compound; space group; functional; θD [K]
Yb₇Nb₃O₁₅; P1, no. 1; ML-r2SCAN meta-GGA; 382
YV₂Ge₂; I4/mmm, no. 139; ML-r2SCAN meta-GGA; 389
Ca₂AuP; Fm3̄m, no. 225; ML-r²SCAN+rVV10; 290
Hf₁₂InSnTe₆As₄; C2/m, no. 12; ML-r²SCAN+rVV10; 262